Formula  Space group  Functional  Interband ε2 (3 eV)
tetragonal B1 Ga1 Ni1 Pd2  P4/mmm  ML-DFT (r2SCAN)  10
tetragonal Cu1 Ge1 In2  P4/mmm  ML-DFT (r2SCAN)  8
hexagonal Rh2 Si1  P6̄2m  ML-DFT (r2SCAN)  14
tetragonal Ca1 Mn2 Zn2  I4/mmm  ML-DFT (r2SCAN)  9
cubic Cu1 Ga1 Mg1 Ni1  F4̄3m  ML-DFT (r2SCAN)  14
SmPdIrSi  F-43m  ML-DFT (r2SCAN)  12
orthorhombic Al1 Co8 Nb7 Re8  Imma  ML-DFT (r2SCAN)  26
monoclinic Ga2 S2 Ti3  C2/m  ML-DFT (r2SCAN)  12
monoclinic Ca3 Pt2 Sn4  C2/m  ML-DFT (r2SCAN)  12
orthorhombic Al6 Cu1 Pd5  Cmmm  ML-DFT (r2SCAN)  12
trigonal Al6 Ni5 Sc6 Y2  P3₁  ML-DFT (r2SCAN)  13
BaAuGa  P-6m2  ML-DFT (r2SCAN)  4.1